This document contains no calculations or measurements, only machine-learned estimates of what each named method would give. Some random noise has been added.

Q: What is the ML-DFT (r2SCAN) energy of segregation (dopant at the optimal interface site minus dopant in the semiconductor) for the osmium diboride (relaxed from COD 1510804)/germanium(100) heterointerface hosting an interstitial Li atom (remark: an idealized interface)? A: about -0.6 eV.
If ML-r2SCAN+rVV10 is used for silver(111) bonded to Ru-terminated ruthenium monosilicide (111) with C at a dose of 1.4e15 cm^-2 in between (remark: this method has passed no lab check, and failed one on pairs that react), the resulting relaxed adhesion energy (work per area to split the interface, minimized over which surface keeps the impurity) is 1.3 J/m2.
ML-r2SCAN+rVV10 puts the separation energy per unit area (after relaxation, impurity kept on the side that minimizes the energy) for thallium(0001) bonded to ditungsten carbide (101) with B at an areal density of 6.3 nm^-2 in between (remark: this method has passed no lab check, and failed one on pairs that react) at 1.4 J/m2.
Entry for barium sulfate (100) coated with gold(111), with S at 0.53 monolayer coverage at the boundary (remark: this method failed a lab check: a work of adhesion's change between two substrates): ML-r2SCAN+rVV10 separation energy per unit area (after relaxation, impurity kept on the side that minimizes the energy) = about 0.46 J/m2.
For a Bi–Ni defect pair (Bi_{Ge}–Ni_{Ge}) in germanium, the binding energy (positive if they attract) (between neutral defects) expected from ML-hybrid DFT (HSE06) is 1.1 eV.
Applied to substitutional S on the Si site at the plane of contact between lanthanum monogermanide (relaxed from COD 7222537) and SiGe(100) (remark: an idealized interface), ML-DFT (r2SCAN) gives the interface segregation energy as -1.94 eV.
The ML-DFT (r2SCAN) segregation energy (energy change on moving the dopant from inside the semiconductor to its most stable interface site) for interstitial Co located at the germanium(110)/yttrium monosilicide boundary (remark: an idealized interface) is -2.1 eV.
Estimated interfacial work of separation for the ruthenium aluminide (110)/lanthanum aluminate (10-14) boundary decorated with C at 1/2 monolayer coverage (remark: not checked against measurements) (ML-DFT (r2SCAN)): about 1.0 J/m2.
